ML-estimated bandgap of La2Se0.75S2.25 at 300 K: 2.93 eV
ML-estimated bandgap of CoV0.8P1.2O6 at 300 K: 1.75 eV
ML-estimated bandgap of Sn0.5Ir0.5F4 at 300 K: 2.58 eV
ML-estimated bandgap of BeNa4P2 (No. 166) at 300 K: 1.48 eV
ML-estimated bandgap of Pb2MgBi4S9 at 300 K: 1.12 eV
ML-estimated bandgap of ErP0.92V0.08S4 at 300 K: 2.67 eV
ML-estimated bandgap of Fe5Eu3Se12 at 300 K: 0.32 eV
ML-estimated bandgap of OsCd4CaSe7 at 300 K: 0.82 eV